Learned estimates of DFT results for possibly hypothetical materials (not simulated directly).

SnTi3Bi4 in Fmmm; ML-r²SCAN+rVV10; spectral reflectance R(λ) at 650 nm 56.2 %
Al6B in P63mc; ML-r2SCAN meta-GGA; spectral reflectance R(λ) at 650 nm 82.1 %
NiNbTcO7 in P-3; ML-r²SCAN+U+rVV10; mass per unit volume 4.40 g/cc
Pt5Ga3 contact to AlSb(001); ML-r²SCAN with HSE06 band edges (remark: this method failed a lab check); p-type Schottky barrier height 0.55 eV
Si4H9CdCl3N2O in P21/c; ML-r²SCAN with spin–orbit coupling; valence-band spin-splitting coefficient α 0.0000 eV Å
Ta5NbRu6 in Immm; ML-r2SCAN meta-GGA; absorptive part of the interband relative permittivity at 1.5 eV 30.1
K3AsSe3 in P213; ML-r²SCAN shifted to the HSE06 gap; RI at 589 nm 2.23
FePtAg in P4/nmm; ML-r2SCAN meta-GGA; lowest plasmon energy 17.2 eV